# Predictions of a model fitted to DFT for real and hypothetical materials (not first-principles results)

[ML-r2SCAN+rVV10 with HSE06 band edges] film of SrCaSi(001) on CuInS2(110): ΔEv (film relative to the substrate) = 0.72 eV
[ML-HSE06+SOC] InAlP (In fraction 0.375)/GaAsP (P fraction 0.25) heterostructure grown on AlAs0.5P0.5(001) (remark: this method failed a lab check): ΔEc (second layer relative to the first layer) = 0.23 eV
[ML-r2SCAN+rVV10 with HSE06 band edges] Cu(110)/RbCl(110) Schottky contact, lattice match 4 (remark: this method failed a lab check): φBn = 2.01 eV
[ML-r2SCAN+rVV10] amorphous Al48Ba30Si22 oxide (remark: a learned potential made the glass): tensile modulus = 67 GPa
[ML-r2SCAN+U] triclinic CaCr2(V2O7)2 [P1]: effective mass of electrons = 6.0 m₀
[ML-r2SCAN+rVV10] a-Si0.93Zr0.07OxNy (N/(N+O) = 0.31) (remark: a learned potential made the glass): tensile modulus = 117 GPa
[ML-r2SCAN+rVV10] triclinic La3Mn2AlF12 [P1]: estimated bandgap energy = 2.06 eV
[ML-HSE06+SOC] In0.25Ga0.75As0.6875Sb0.3125/InGaSb (In fraction 0.3125) heterostructure grown on GaSb(001) (remark: this method failed a lab check): ΔEc (second layer relative to the first layer) = 0.54 eV
[ML-r²SCAN] KLi(NO3)2 [R-3], (10-14) surface: surface energy γ = 0.17 J m⁻²
[ML-r2SCAN with hybrid band edges] film of a-Y0.9Hf0.1O1.13N0.28 on 4H-SiC (remark: a learned potential made the glass; this method failed a lab check): CBO (insulator minus the semiconductor) = -0.14 eV
[ML-r2SCAN with HSE06 band edges] PtZn contact to InGaAs2(001) (remark: this method failed a lab check): φBn = -0.05 eV
[ML-r2SCAN+rVV10] Cs6Mg2Zr2Sn5O14 [P-1]: bulk modulus = 31.4 GPa